ML-r2SCAN gives a ZrCu5/AlGaN2(10-10) stack a γ_int of 0.53 J/m^2. ML-r2SCAN gives a Pt3Pb/Si(110) stack, with As segregation a γ_int of -1.89 J/m^2. ML-r2SCAN predicts that NiSi2 on GaAs(001) has a γ_int of 0.89 J/m^2. ML-r2SCAN gives a ScPd3/H-terminated diamond(001) stack a γ_int of 1.60 J/m^2. ML-r2SCAN predicts that an YGe/AlGaSb2(001) stack has a γ_int of 0.08 J/m^2. ML-r2SCAN gives a LaGa2/Ge(001) stack a γ_int of 0.20 J/m^2. ML-r2SCAN gives a Fe3Pt/Si(111) stack, with Ti segregation a γ_int of 0.52 J/m^2. ML-r2SCAN gives a ScAs/6H-SiC(0001) stack a γ_int of 2.04 J/m^2. ML-r2SCAN gives a PdSn/H-terminated diamond(001) stack a γ_int of 1.19 J/m^2. ML-r2SCAN predicts that NbCr2 on Si(111) has a γ_int of 0.31 J/m^2. ML-r2SCAN gives a VSb2/GaN(000-1) stack a γ_int of 1.33 J/m^2. ML-r2SCAN predicts that VB2 on CdSe(000-1) has a γ_int of 1.38 J/m^2. ML-r2SCAN gives a ZrGe/GaN(000-1) stack a γ_int of 0.89 J/m^2. ML-r2SCAN gives a LaIr5/c-BN(110) stack a γ_int of 3.12 J/m^2. ML-r2SCAN predicts that a ScNiSi/GaN(000-1) stack has a γ_int of 0.60 J/m^2. ML-r2SCAN gives Y3Si5 on BP(001) a γ_int of 0.63 J/m^2.